Estimates for ideal, clean interfaces

* hexagonal BeO(112̄0) covered by cubic ZnTe(110): ML-predicted r2SCAN+rVV10 separation work 0.22 J m⁻²
* P-421m BaSe3(001) on Fm-3m Li3Sb(100): ML-predicted r2SCAN+rVV10 separation work 0.98 J m⁻²